Estimated by a model fitted to DFT

Task: estimate the surrogate HSE06 result for the C_Al-Cu_i pair in α-Al2O3 (remark: shallow levels aren't counted).
Answer: +3/+2 level relative to the VBM 2.11 eV